Predictions of a model fitted to DFT for possibly hypothetical materials:

Sr8Au3 in C2/m
functional: ML-DFT-r2SCAN
plasma frequency: 2.2 eV

Sm$_{2}$Mg$_{5}$In$_{8}$Pd$_{3}$Rh$_{2}$ in R3, rhombohedral
functional: ML-DFT-r2SCAN
plasma frequency: 3.6 eV

Y2MnSi in Amm2
functional: ML-DFT-r2SCAN
plasma frequency: 2.2 eV

Ti-Fe-Mo-Rh compound Ti$_{15}$Fe$_{12}$MoRh$_{10}$ in P4/mmm, tetragonal
functional: ML-DFT-r2SCAN
plasma frequency: 3.1 eV

Co-Pb compound Co$_{5}$Pb in Cmmm, orthorhombic
functional: ML-DFT-r2SCAN
plasma frequency: 5.1 eV

Y-Rh-In compound Y$_{4}$Rh$_{3}$In in P4/mmm, tetragonal
functional: ML-DFT-r2SCAN
plasma frequency: 4.4 eV

Ti2Te3S in Pm
functional: ML-DFT-r2SCAN
plasma energy in r2SCAN: 2.0 eV

Sc$_{14}$Cu$_{42}$Ag$_{2}$Sb$_{7}$ (scandium copper silver antimonide) in R-3m, rhombohedral
functional: ML-DFT-r2SCAN
plasma frequency: 2.4 eV

Rh4InBi12 in Im-3
functional: ML-DFT-r2SCAN
plasma frequency: 2.6 eV

Co-Ni-Be compound CoNi$_{3}$Be$_{5}$ in P3m1, trigonal
functional: ML-DFT-r2SCAN
plasma frequency: 5.0 eV

NdRh9Ge2 in I41/amd
functional: ML-DFT-r2SCAN
plasma frequency: 3.0 eV

Zr-Ti-Fe compound ZrTi$_{2}$Fe$_{9}$ in R-3m, rhombohedral
functional: ML-DFT-r2SCAN
plasma frequency: 3.1 eV

Ga2Ir2O7 in Fd-3m
functional: ML-DFT-r2SCAN
plasma frequency: 1.6 eV

Zr-Mn-Cu-Pd compound ZrMnCu$_{4}$Pd$_{8}$ in P6/mmm, hexagonal
functional: ML-DFT-r2SCAN
plasma frequency: 3.7 eV

Hf2TcRh in P21
functional: ML-DFT-r2SCAN
plasma frequency: 2.8 eV

AlCr4As4Ir3O24 in P42nm
functional: ML-r²SCAN+U
plasma frequency: 0.6 eV

Nb6Fe4Ge5C3 in P63/mmc
functional: ML-DFT-r2SCAN
plasma frequency: 1.8 eV

KAgTaWV$_{6}$ in R3m, rhombohedral
functional: ML-DFT-r2SCAN
plasma energy in r2SCAN: 2.6 eV

Sr$_{2}$Nb$_{6}$VP$_{3}$ (strontium niobium vanadium phosphide) in Amm2, orthorhombic
functional: ML-DFT-r2SCAN
plasma frequency: 2.4 eV

Y-Ir-Ru-Au compound YIrRu$_{9}$Au in P6/mmm, hexagonal
functional: ML-DFT-r2SCAN
plasma frequency: 4.4 eV

AuMnCr$_{4}$S$_{8}$ (gold manganese chromium sulfide) in F-43m, cubic
functional: ML-DFT-r2SCAN
plasma frequency: 1.5 eV

ScNi2P2 in Pnma
functional: ML-DFT-r2SCAN
plasma frequency: 2.9 eV

Cs$_{4}$NaLi$_{3}$F$_{12}$ (cesium sodium lithium fluoride) in Im-3m, cubic
functional: ML-DFT-r2SCAN
plasma frequency: 0.8 eV

La$_{5}$Pd$_{2}$Te$_{2}$ (lanthanum palladium telluride) in Cmce, orthorhombic
functional: ML-r²SCAN+rVV10
plasma frequency: 1.7 eV